Formula  Space group  System  Functional  Remark  Result
Cs4NaPu3O12  I4/m  -  ML-r2SCAN+U  -  mean electron effective mass 5.0 electron masses
BaTaF7  Pa-3  Y_{Ba}  ML-r2SCAN with HSE06 band edges  further charges may be stable  transition level above valence band (+1/0) 6.68 eV